Estimates, from a fitted model

Columns: ML-estimated a lattice parameter [ångströms]; ML-estimated Knoop hardness [HV]; ML-estimated thermal conductivity k [W/(m K)]; ML-estimated Debye temperature Θ_D [K]
AlP0.95Sb0.05 [No. 216] 5.887 721 31 505
VAs0.02Se0.98 [No. 194] 3.760 371 5.8 338
ordered Sr0.5Ba0.5Si2O5 [No. 130] 8.71 645 1.7 455
Li3Ca0.82Sr0.18MnN3 [R-3] 5.948 534 3.9 555
Ti0.6Mg0.4N [No. 225] 3.962 1714 9 747
Co0.05GeIr0.95 [No. 198] 5.886 729 3.8 255
Sr0.37Pb0.63Se [Fm-3m] 5.014 101 1.0 193
Er16Al10Au3 [No. 189] 9.46 440 5.6 244
Zr0.07Pt0.93 [No. 225] 6.83 163 32 240
Ta0.83Au0.17Ge2 [No. 191] 4.338 679 12 370
YPRuO [No. 129] 3.888 837 10 417
ErGaAs2 [No. 141] 6.294 449 8 267
Si5H8Br4 [I-4] 8.52 137 2.7 181
Yb(NiAs3)4 [No. 204] 8.93 721 5.6 327
Ca2ZnCoO4 [No. 225] 4.828 558 3.1 465
CeAg2Sb [Fm-3m] 6.34 220 2.5 193
YSb2Pd [No. 129] 4.309 318 12 235
Al7GaAs8 [F-43m] 6.161 609 21 378
MnCo1.52Fe0.48Ge [No. 225] 5.736 704 15 415
BaPHO3 [No. 148] 8.62 332 2.0 296
YGa1.97Al0.03 [P6/mmm] 4.257 372 19 336
SrCd2Al2 [I4/mmm] 4.416 262 47 267
K2PdP4N4 [No. 227] 9.23 598 4.9 375
Zr3Mn4Ge2 [P-62m] 6.37 883 5.3 407